film of marcasite-type NiSb2(010) on cubic SrS(100) by ML-r2SCAN+rVV10 with HSE06 band edges (remark: this method failed a lab check) → Schottky barrier to the conduction band 2.05 eV
glassy Zn0.46Sn0.28In0.26O1.41 by ML-r2SCAN+rVV10 (remark: a learned potential made the glass) → formation energy -1.69 eV atom⁻¹
orthorhombic Ge1 O16 Pd7 (space group Immm) by ML-r²SCAN → low-frequency dielectric constant 18.0
orthorhombic B6 Mo1 O12 (space group Pnnm) by ML-HSE → predicted bandgap 3.95 eV
amorphous Ga31Si27W25Zn17 oxide by ML-r2SCAN+rVV10 (remark: a learned potential made the glass) → modulus of elasticity in tension 54 GPa
Pt3Pb/ZnS(001) Schottky contact by ML-r2SCAN with HSE06 band edges (remark: this method failed a lab check) → Schottky barrier to the conduction band 1.74 eV
BiAlO4 (space group I41md) by ML-r²SCAN (remark: without LO-TO splitting) → ω_max(Γ) 747 cm^-1
orthorhombic strontium lanthanum oxide (SrLa2O4) (space group Cmcm) by ML-r²SCAN → ion-clamped dielectric constant 4.03
tetragonal ordered Hf0.75Zr0.25Sc3 (space group P4/mmm) by ML-r²SCAN → ωp 2.32 eV
monoclinic strontium niobium gallium oxide (Sr9Nb9Ga3O7) (space group C2) by ML-HSE → predicted bandgap 0.00 eV
Tb15CdIn15SiO48 (space group P1) by ML-HSE (remark: 4f levels left out) → predicted bandgap 3.84 eV
orthorhombic H12 N6 Na4 Zn1 (space group C2221) by ML-r²SCAN (remark: without LO-TO splitting) → ω_max(Γ) 3652 cm^-1
I41/a BaMoO4(101) on P-4m2 CdZnTe2(100) [zincblende (110)], fit 4 by ML-r2SCAN+rVV10 with HSE06 band edges → valence band discontinuity ΔEv (positive if higher in the film) -2.71 eV
monoclinic Ba2 Ga6 In7 P5 Sb8 (space group P21/c) by ML-r²SCAN (remark: without LO-TO splitting) → ω_max(Γ) 333 cm^-1
Fm-3m Pd(100) on C2/c Al2Ge2O7(100) by ML-r2SCAN+rVV10 with HSE06 band edges (remark: this method failed a lab check) → Schottky barrier to the conduction band 2.21 eV
Ba3Tc2O8 (space group R-3m) by ML-r2SCAN and HSE06 → low-frequency dielectric constant 20.7